Estimates for ideal, clean interfaces

Compound & Functional & Remark & Work of separation [J/m²] \\
\hline
orthorhombic CaAg (010)/hexagonal Ti (10-11) stack & surrogate r²SCAN+rVV10 & - & 1.99 \\
hexagonal LiPd (10-10)/cubic AlSb (100) stack & surrogate r²SCAN+rVV10 & this method failed a lab check: work of separation & 2.14 \\
P63/mmc Os(0001) on I4/mmm Th2N2Te(103) & surrogate r²SCAN+rVV10 & this method failed a lab check: work of separation & 2.08 \\
orthorhombic W2C (010)/cubic MgAu (100) stack & surrogate r²SCAN+rVV10 & - & 3.13 \\